Output of a DFT surrogate for possibly hypothetical materials.

Within an ML model of a learned potential, a-Ga23Se24S53 (at.%) is found to have a density (d) of 3.23 g cm⁻³.
a-(SiO2)0.766(Y2O3)0.143(TiO2)0.091 was studied in an ML model of a learned potential, where its density (d) equals 3.01 g cm⁻³.
Within an ML model of a learned potential, a-(SiO2)0.947(Nb2O5)0.053 is found to have a density (d) of 2.37 g cm⁻³.
Within an ML model of a learned potential, amorphous Si87Ta7Sr6 oxide is found to have a density (d) of 2.68 g cm⁻³.
a-Si0.84Sr0.11Mg0.05O1.48N0.24 was studied in an ML model of a learned potential, where its density (d) equals 2.66 g cm⁻³.
Within an ML model of a learned potential, a-Si0.58Y0.29Ta0.13O1.62N0.2 is found to have a density (d) of 4.02 g cm⁻³.
a-Ga16Ge46Te7Se31 (at.%) was studied in an ML model of a learned potential, where its density (d) equals 4.85 g cm⁻³.
Within an ML model of a learned potential, a-Ge14Si51Te26Se9 (at.%) is found to have a density (d) of 4.07 g cm⁻³.
a-Ga10Ge30As13S47 (at.%) was studied in an ML model of a learned potential, where its density (d) equals 3.63 g cm⁻³.
a-Sr0.56Ga0.44O0.62N0.4 was studied in an ML model of a learned potential, where its density (d) equals 4.39 g cm⁻³.
a-As18Te22S60 (at.%) was studied in an ML model of a learned potential, where its density (d) equals 3.51 g cm⁻³.
Within an ML model of a learned potential, amorphous Ge14Si19Ga8Se41S18 is found to have a density (d) of 3.47 g cm⁻³.